Values estimated by a neural network for materials that may not exist:

Q: What does ML-r2SCAN with spin–orbit coupling give for Mg₅Te₄S (space group #160)?
A: The conduction spin splitting coefficient α is 0.0973 eV Å.

Task: estimate the ML-r2SCAN with spin–orbit coupling result for H₆O₂KFeF₆ (space group #205).
Answer: conduction spin splitting coefficient α 0.0000 eV Å

Q: What does ML-r2SCAN with spin–orbit coupling give for TeBr (space group #12)?
A: The conduction spin splitting coefficient α is 0.0000 eV Å.

Q: What does ML-r2SCAN with spin–orbit coupling give for U₂LaRb₃O₉ (space group #12)?
A: The conduction spin splitting coefficient α is 0.0000 eV Å.